Surrogate-model predictions

With surrogate r²SCAN+rVV10, we obtain for rhombohedral CsGeI₃(112̄0) with a tetragonal Ta₂Se(001) overlayer (remark: this method failed a lab check: work of separation) a work of separation of 0.23 J/m^2.
With surrogate r²SCAN+rVV10, we obtain for Pnma GeSe(100) on R-3m RbLaSe2(10-14) a work of separation of 0.47 J/m^2.